| Compound | Symmetry | System | Method | Workfunction [eV] |
|---|---|---|---|---|
| hexagonal Hf5Ba | P-62m | (20-21) slab | ML-DFT (r2SCAN) | 3.0 |